TiNbS4 bilayer
functional: ML-r2SCAN+rVV10
remark: this method failed a lab check
work of separation: 0.349 J/m²

strontium gallate (space group Pna21)
functional: ML-r2SCANh
remark: without LO-TO splitting
top optical phonon: 795 cm-1

YScO3/PbSnO3 heterojunction on LaInO3(001)
functional: an ML model of a dielectric-dependent hybrid + spin-orbit coupling
remark: this method failed a lab check
electron barrier from the first layer into the second: -2.72 eV

BaTa4Nb2SeO20 (space group P212121)
functional: ML-r2SCAN
hole mass: 7.3 m_e

Al-doped ZrO2 glass (15 cation % Al)
functional: ML-r2SCAN+rVV10
remark: a learned potential made the glass
Young's modulus: 142 GPa

YVO4 (space group I41/amd), Y migration by the vacancy mechanism, charge: 3, path: the easiest
functional: ML-HSE06 on a learned potential's paths
migration barrier: 2.37 eV

Cu3PSe4(010) on top of CuAlS2(101)
functional: ML-r2SCAN+rVV10 with HSE06 band edges
valence offset (film less substrate): 0.67 eV

β-Al1.25In0.5Ga0.25O3/β-Al0.75In0.5Ga0.75O3 on β-Al0.5Ga1.5O3(001)
functional: an ML model of a dielectric-dependent hybrid + spin-orbit coupling
remark: this method failed a lab check
electron barrier from the first layer into the second: -0.40 eV

KRbH2S4O14 (space group P3)
functional: ML-HSE06
estimated band gap: 7.66 eV

CdIn2Se3 (space group R3m)
functional: ML-r2SCAN+rVV10
bulk modulus: 33.8 GPa

Ca(001) on SrO-ended SrTiO3(001) (cubic perovskite structure)
functional: ML-r2SCAN+rVV10
remark: this method failed a lab check
work of separation: 1.20 J/m²

(La0.91Al0.09)2O3 glass
functional: ML-r2SCAN+rVV10
remark: a learned potential made the glass
density: 6.04 g/cm³

In0.25Ga0.75As0.125Sb0.875/GaP0.5Sb0.5 on GaSb(001)
functional: ML-HSE06 + spin-orbit coupling
remark: this method failed a lab check
electron barrier from the first layer into the second: 0.03 eV

Ba2Pd (100) surface (space group Pma2)
functional: ML-r2SCAN+rVV10
surface energy: 0.43 J/m2

Os2Ge2O5Pt2 (space group I4/mmm)
functional: ML-HSE06
estimated band gap: 0.00 eV

zinc aluminum sulfide (10-1) surface (space group Cm)
functional: ML-r2SCAN+rVV10
surface energy: 0.61 J/m2

zinc-arsenic glass (24 at.% Zn and 76 at.% As)
functional: ML-r2SCAN+rVV10
remark: a learned potential made the glass
Young's modulus: 42.6 GPa

Re(0001)/CaTiO3(001)
functional: ML-r2SCAN+rVV10 with HSE06 band edges
electron barrier: 0.17 eV

CoSi2(111)/single-layer PtSe2 contact
functional: ML-r2SCAN+rVV10
unrelaxed work of separation: 0.71 J/m²

Ca2Ti3O8 (space group C2/m), Al replacing Ti
functional: ML-HSE06
remark: further charges may be stable
transition level above valence band (+1/0): 0.85 eV

RbAg3Te2 (space group C2/m)
functional: ML-r2SCAN
hole mass: 0.54 m_e

Na4TiZn3HgO8 (space group P42/mnm)
functional: ML-r2SCAN
energy of formation: -1.79 eV/atom

ScB12 contact on CdSe(000-1)
functional: ML-r2SCAN
interface energy: 1.29 J/m²

Cs2Ge2S5 (space group I-42m)
functional: ML-r2SCAN+rVV10, without spin-orbit coupling, averaged at 300 K, over all directions
mean hole mass: 4.8 mₑ

Si25.5Al12O49.4N13.1 glass
functional: an ML model of a learned potential
density: 2.58 g/cm³

Mg2CdZnSe4 (space group I-42m), Se on Zn's site, in the growth that favours it most
functional: ML-r2SCAN with HSE06 band edges
remark: further charges may be stable
formation energy with Fermi level in mid gap: 1.64 eV

calcium molybdenum oxide (space group I41/a), at 300 kelvin
functional: ML-r2SCAN
isotopically pure lattice thermal conductivity: 3.5 W/(m K)

BiGaO3(010) with a TiRu(100) overlayer
functional: ML-r2SCAN+rVV10 with HSE06 band edges
remark: this method failed a lab check
electron barrier: 0.18 eV

Mn7Co15Ru7Rh2 (space group P4/mmm)
functional: ML-r2SCAN
shear modulus: 101 GPa

RbCsTl2Te2 (space group P-3m1)
functional: ML-r2SCAN+rVV10
hole mass: 0.72 m_e

germanium-selenium-sulfur glass (26 at.% Ge, 22 at.% Se and 52 at.% S)
functional: an ML model of a learned potential
density: 2.78 g/cm³

KNi2CoO6 (space group C2/m)
functional: ML-r2SCAN+U
bulk modulus: 76 GPa